Properties predicted by machine learning for materials that may not exist (not calculations):

When AgLuO2 in Pna2_1, no. 33 is calculated with ML-r²SCAN, the widest phonon gap is 53 cm-1.